Pt3Sn(111) coating on GeO2(0001) (quartz structure)
functional: ML-r2SCAN+rVV10 with HSE06 band edges
Schottky barrier height for electrons: 0.75 eV